# Values estimated by a neural network for real and hypothetical materials (not calculations)

ML-r2SCAN with HSE06's shift run on amorphous Si74Ca26 oxynitride with 9% N (remark: a learned potential made the glass; this method failed a lab check) finished: estimated optical band gap (Tauc) = 6.13 eV